Properties predicted by machine learning (not calculations):

1. intermetallic Y2AuGa10 [I4/mmm]: ML-DFT-r2SCAN interband ε2 (0.75 eV) 59
2. intermetallic V3AgBiAu17 [C2/m]: ML-DFT-r2SCAN interband ε2 (0.75 eV) 62
3. La15Lu2Si3Te10 [Immm]: ML-DFT-r2SCAN interband ε2 (0.75 eV) 14.7
4. SrCu2SnSe4 (copper strontium tin selenide) [P2/m]: ML-r²SCAN+rVV10 interband ε2 (0.75 eV) 5.5